ML estimates for real and hypothetical materials (not first-principles results)

## AsRuTa (F-43m)
ML-r2SCAN meta-GGA results
highest shear-mode piezoelectric charge coefficient: 4.7 pC/N

## C12H14CaPa2O8 (P2_1/c)
ML-r2SCAN+rVV10 shifted to the HSE06 gap results
long-wavelength limit of the optical refractive index n_∞: 1.81